CaH2P2O7 (space group C2/c), Li on Ca's site / ML-HSE06 (remark: further charges may be stable) / (0/−) thermodynamic transition level above the valence band edge 1.26 eV
dolomite-type CaSnB<sub>2</sub>O<sub>6</sub>, native O interstitial / ML-r2SCAN with HSE06 band edges (remark: further charges may be stable) / (0/−) thermodynamic transition level above the valence band edge 3.06 eV
Ag$_{2}$BeGeS$_{4}$ (space group I$\bar{4}$, #82), Ag monovacancy / ML-HSE06 (remark: further charges may be stable) / (0/−) thermodynamic transition level above the valence band edge 0.13 eV
magnesium wolframate (space group C2/m, monoclinic), Ta-on-W substitution / ML-HSE06 (remark: further charges may be stable) / (0/−) thermodynamic transition level above the valence band edge 1.50 eV